Estimates for ideal, clean interfaces

| crystal | theory | remark | ideal work of separation [J/m²] |
|---|---|---|---|
| TiN(001) on Mg-ended MgB2(0001) (aluminium diboride structure) | ML-estimated r²SCAN+rVV10 | this method has passed no lab check, and failed one on pairs that react | 1.1 |
| orthorhombic NiSi(011) on top of hexagonal Pd$_2$Ge(10-10) | ML-estimated r²SCAN+rVV10 | - | 2.9 |